OsB2/diamond(111) contact
functional: ML-r2SCAN with HSE06 band edges
remark: this method failed a lab check
Schottky barrier Φn: 4.6 eV

Sn3GeC2/α-Ga2O3(11-20) contact
functional: ML-r2SCAN with HSE06 band edges
remark: this method failed a lab check
Schottky barrier Φn: 0.7 eV

Pd3B on Ge(001)
functional: ML-r2SCAN with HSE06 band edges
remark: this method failed a lab check
Schottky barrier Φn: 0.6 eV

IrSi on β-Ga2O3(-201)
functional: ML-r2SCAN with HSE06 band edges
remark: this method failed a lab check
Schottky barrier Φn: 0.1 eV

La4Rh3 on Ge(110)
functional: ML-r2SCAN with HSE06 band edges
remark: this method failed a lab check
Schottky barrier Φn: 0.6 eV

HfRh3/InP(100) contact
functional: ML-r2SCAN with HSE06 band edges
remark: this method failed a lab check
Schottky barrier Φn: 0.4 eV

Hf/GaN(0001) contact
functional: ML-r2SCAN with HSE06 band edges
remark: this method failed a lab check
Schottky barrier Φn: 1.2 eV

PdSn3/CdZnTe2(001) contact
functional: ML-r2SCAN with HSE06 band edges
remark: this method failed a lab check
Schottky barrier Φn: 0.6 eV

WB2/InGaAs2(110) contact
functional: ML-r2SCAN with HSE06 band edges
remark: this method failed a lab check
Schottky barrier Φn: -0.3 eV

Pt3Sn/AlSb(110) contact
functional: ML-r2SCAN with HSE06 band edges
remark: this method failed a lab check
Schottky barrier Φn: 1.0 eV

WIr3/GaAs(110) contact
functional: ML-r2SCAN with HSE06 band edges
remark: this method failed a lab check
Schottky barrier Φn: 0.5 eV

VRh/GaN(000-1) contact
functional: ML-r2SCAN with HSE06 band edges
remark: this method failed a lab check
Schottky barrier Φn: 0.6 eV

Bi/GaN(10-10) contact
functional: ML-r2SCAN with HSE06 band edges
remark: this method failed a lab check
Schottky barrier Φn: 1.1 eV

ScSb/AlN(0001) contact
functional: ML-r2SCAN with HSE06 band edges
remark: this method failed a lab check
Schottky barrier Φn: 2.4 eV

VSn2 on β-Ga2O3(-201)
functional: ML-r2SCAN with HSE06 band edges
remark: this method failed a lab check
Schottky barrier Φn: 0.3 eV

C49-TiSi2 on H-terminated diamond(001)
functional: ML-r2SCAN with HSE06 band edges
remark: this method failed a lab check
Schottky barrier Φn: 4.8 eV

TaNi3/InAlP2(110) contact
functional: ML-r2SCAN with HSE06 band edges
remark: this method failed a lab check
Schottky barrier Φn: 1.0 eV

PtSn4/Ge(100) contact
functional: ML-r2SCAN with HSE06 band edges
remark: this method failed a lab check
Schottky barrier Φn: 0.6 eV

Gd3Si5/4H-SiC(0001) contact
functional: ML-r2SCAN with HSE06 band edges
remark: this method failed a lab check; 4f levels left out
Schottky barrier Φn: 1.0 eV

TaSi2 on 3C-SiC(110)
functional: ML-r2SCAN with HSE06 band edges
remark: this method failed a lab check
Schottky barrier Φn: 0.5 eV

RhGe/diamond(111) contact
functional: ML-r2SCAN with HSE06 band edges
remark: this method failed a lab check
Schottky barrier Φn: 4.4 eV

ZrZn/CdZnTe2(110) contact
functional: ML-r2SCAN with HSE06 band edges
remark: this method failed a lab check
Schottky barrier Φn: 0.4 eV

SrGe/AlGaSb2(001) contact
functional: ML-r2SCAN with HSE06 band edges
remark: this method failed a lab check
Schottky barrier Φn: 0.2 eV

YB12/GaN(0001) contact
functional: ML-r2SCAN with HSE06 band edges
remark: this method failed a lab check
Schottky barrier Φn: 1.3 eV